These calculated values have been blurred a little, so none is exact

* α-Al<sub>2</sub>O<sub>3</sub> (R-3c), Hf substitutional on Al adjacent to a C substitutional on O: approximate HSE06 hybrid DFT (+1/0) charge transition level above the VBM 2.44 eV
* baddeleyite-type HfO<sub>2</sub>, N in an interstitial position adjacent to a Ta substitutional on Hf: approximate HSE06 hybrid DFT (remark: Ta_Hf–N_i can rearrange into a lower defect) (+4/+3) charge transition level above the VBM 1.44 eV
* monoclinic ZrO<sub>2</sub> (P2<sub>1</sub>/c), Cl substitutional on O adjacent to a Ca substitutional on Zr: approximate HSE06 hybrid DFT (remark: the host may rearrange around Ca_Zr–Cl_O(+2); a lower state of Ca_Zr–Cl_O(+2) may be missing; the host may rearrange around Ca_Zr–Cl_O(+1)) (+2/+1) charge transition level above the VBM 0.37 eV
* α-quartz SiO<sub>2</sub> (P3<sub>2</sub>21), S substitutional on O adjacent to a C substitutional on O: approximate HSE06 hybrid DFT (remark: C_O–S_O(+3) may not be converged; the host may rearrange around C_O–S_O(+2)) (+3/+2) charge transition level above the VBM -0.66 eV